Machine-learning estimates, not calculations

ML-HSE06 predicts that the 1NN complex of Ta at a site normally held by Ga with Sc substituting for Ga in wurtzite GaN (remark: shallow levels aren't counted) has a ε(+1/0) − E_V of 2.97 eV.